material=CsBrCl2 (caesium dichlorobromide), property=ML-estimated enthalpy of formation, value=-1.2 eV/atom
material=NaMgO [Ama2], property=ML-estimated enthalpy of formation, value=-1.8 eV/atom
material=Mg15In2Ni4O22, property=ML-estimated enthalpy of formation, value=-2.5 eV/atom
material=BrNO3, property=ML-estimated enthalpy of formation, value=-0.04 eV/atom
material=NaEu2NbCl10, property=ML-estimated enthalpy of formation, value=-2.3 eV/atom
material=CeSmS2, property=ML-estimated enthalpy of formation, value=-2.4 eV/atom
material=Bi2Se2.71Te0.29, property=ML-estimated enthalpy of formation, value=-0.32 eV/atom
material=CeHf [Pm-3m], property=ML-estimated enthalpy of formation, value=-0.09 eV/atom
material=Ho2C2O7, property=ML-estimated enthalpy of formation, value=-2.9 eV/atom
material=GdCoO3, property=ML-estimated enthalpy of formation, value=-2.7 eV/atom
material=BeTi2, property=ML-estimated enthalpy of formation, value=-0.07 eV/atom
material=CrPt8, property=ML-estimated enthalpy of formation, value=-0.27 eV/atom